Output of a DFT surrogate for materials that may not exist

Y2InTe8Mo3 in Pca21, Te migration by the vacancy mechanism, path: the easiest by ML-r2SCAN on a learned potential's paths -> diffusion barrier 1.05 eV
Sb2S3 in R-3c, Sb migration by the vacancy mechanism, charge: 3, path: the easiest by ML-r2SCAN on a learned potential's paths -> diffusion barrier 0.76 eV